Machine-learning estimates, not calculations

{"compound": "diamond cubic Si", "system": "Bi on Si's site next to interstitial Na", "method": "estimated HSE06", "binding energy for Bi_Si(0) + Na_i(+1) → Bi_Si–Na_i(+1) [eV]": -0.02}
{"compound": "Hf0.5Zr0.5O2 in hafnia's polar orthorhombic form, with Hf and Zr in alternate (001) planes", "system": "first-neighbour pair formed by the P_O substitutional defect and Mg at a site normally held by Hf", "method": "ML-estimated HSE06", "charge-conserving binding energy for Mg_Hf(-2) + P_O(+3) → Mg_Hf–P_O(+1) [eV]": 2.26}
{"compound": "zinc-blende InP", "system": "S_P-Co_i complex", "method": "ML-predicted HSE06", "binding energy for S_P(+1) + Co_i(+1) → S_P–Co_i(+2) [eV]": -0.36}
{"compound": "alpha-SnO", "system": "Cd_Sn-Zn_Sn pair", "method": "ML-HSE06", "binding energy evaluated at the valence band's top [eV]": 0.22}
{"compound": "wurtzite ZnO", "system": "one Mg atom in place of a host Zn atom next to a single Ni interstitial", "method": "ML-HSE06", "binding energy evaluated at the conduction band's bottom [eV]": 0.03}
{"compound": "4H-SiC", "space_group": "P63mc", "system": "single Mn interstitial paired with an extra O atom between lattice sites at nearest-neighbour distance", "method": "ML-HSE06", "neutral binding energy [eV]": 1.44}
{"compound": "tetragonal SrTiO3", "system": "Ca at a Sr site paired with Ga at a Ti site", "method": "estimated HSE06", "charge-neutral pair binding energy [eV]": -0.05}
{"compound": "wurtzite GaN", "system": "complex of a single N interstitial and substitutional Y on the Ga site at nearest-neighbour separation", "method": "ML-HSE06", "binding energy of the complex formed via Y_Ga(0) + N_i(+1) → Y_Ga–N_i(+1) [eV]": 0.03}
{"compound": "diamond-cubic Ge", "space_group": "Fd-3m", "system": "Te on Ge's site next to interstitial Cr", "method": "ML-predicted HSE06", "binding energy (positive if they attract) (between neutral defects) [eV]": 0.49}
{"compound": "m-HfO2", "system": "Sn_Hf substitutional defect directly beside one Te atom in place of a host O atom", "method": "ML-HSE06", "binding energy (positive if they attract) (Sn_Hf(0) + Te_O(0) → Sn_Hf–Te_O(0)) [eV]": 0.78}
{"compound": "cubic GaP", "system": "P in place of one Ga atom paired with W at a Ga site", "method": "ML-estimated HSE06", "binding energy of the pair in charge state +2 [eV]": 0.07}
{"compound": "rutile GeO2", "space_group": "P42/mnm", "system": "V_O vacancy next to a C_i interstitial", "method": "ML-estimated HSE06", "binding energy (positive if they attract) (v_O(+2) + C_i(+2) → v_O–C_i(+4)) [eV]": -0.02}
{"compound": "zinc-blende GaAs", "system": "first-neighbour pair formed by C at a site normally held by As and Ge at a site normally held by Ga", "method": "estimated HSE06", "binding energy (Fermi level at the conduction band's bottom) [eV]": 0.34}
{"compound": "bixbyite In2O3", "system": "interstitial Ni with Ge at a site normally held by In as its nearest neighbour", "method": "estimated HSE06", "binding energy with pair and constituents neutral [eV]": 0.35}
{"compound": "baddeleyite (ZrO2)", "system": "complex of a F atom occupying an O site and Ga substituting for O", "method": "ML-HSE06", "defect-pair binding energy for F_O(+1) + Ga_O(+5) → F_O–Ga_O(+6) [eV]": -0.53}
{"compound": "zinc-blende ZnSe", "system": "1NN complex of K at an interstitial site with Zr substituting for Zn", "method": "estimated HSE06", "neutral-state association energy [eV]": 0.2}
{"compound": "theta-Al2O3", "space_group": "C2/m", "system": "one Co atom in an interstitial position as a nearest neighbour of As occupying one O site", "method": "estimated HSE06", "energy gain upon As_O(0) + Co_i(+2) → As_O–Co_i(+2) [eV]": 0.91}
{"compound": "InGaZnO4", "space_group": "P2/m", "system": "Hf on In's site next to Si on Ga's site, an ordered alloy", "method": "surrogate HSE06", "binding energy (positive if they attract) (Fermi level at the valence band's top) [eV]": -0.13}
{"compound": "α-quartz SiO2", "system": "1NN complex of a single P atom replacing Si with one Cu atom in place of a host Si atom", "method": "ML-HSE06", "binding energy with the Fermi level at the conduction band's bottom [eV]": -0.35}
{"compound": "beta-Ga2O3", "space_group": "C2/m", "system": "C on the O sublattice directly beside Fe at an interstitial site", "method": "surrogate HSE06", "pair binding energy for a Fermi level at the conduction band's bottom [eV]": 0.9}
{"compound": "β-Si3N4", "system": "Br on N's site next to interstitial H", "method": "ML-HSE06", "binding energy for all-neutral constituents [eV]": 2}
{"compound": "cubic BN", "system": "one K atom in an interstitial position and one Ag atom in place of a host B atom on neighbouring sites", "method": "estimated HSE06", "pair binding energy for a Fermi level at the valence band's top [eV]": 0.35}
{"compound": "hafnon (HfSiO4)", "system": "nearest-neighbor pair of a Cu atom at an interstitial site and interstitial Co", "method": "ML-HSE06", "binding energy in the neutral charge state [eV]": 1.72}
{"compound": "wurtzite AlN", "system": "nearest-neighbor pair of a Na interstitial and Lu at an Al site", "method": "surrogate HSE06", "binding energy evaluated at the valence band's top [eV]": 0.15}